Estimated by a model fitted to DFT

| Compound | Functional | Remark | Ideal work of separation (W_sep) [J m⁻²] |
|---|---|---|---|
| Im-3m Cr(110) on P31c Ge3N4(10-10) | ML-predicted r2SCAN+rVV10 | this method failed a lab check: work of separation | 4 |
| RuAl(111) deposited on Ag3Sn(001) | ML-predicted r2SCAN+rVV10 | - | 3.2 |